amorphous yttrium scandium zirconium oxide (Sc/(Y+Sc+Zr) = 0.32, Zr/(Y+Sc+Zr) = 0.08) / ML-r²SCAN+rVV10 (remark: a learned potential made the glass) / formation energy -3.77 eV/atom